Learned estimates of DFT results for possibly hypothetical materials

crystal	space group	case	method	remark	result
Zn₂TeSe	Cm	Hᵢ defect, growth conditions most conducive to defect formation	ML-r²SCAN+rVV10 with HSE06 band edges	further charges may be stable	formation energy for E_F in the middle of the band gap 2.13 eV
amorphous Fe44Co39B17	-	-	ML-r²SCAN	a learned potential made the glass; the modulus is about 15% above a fully relaxed glass's	E-modulus 172 GPa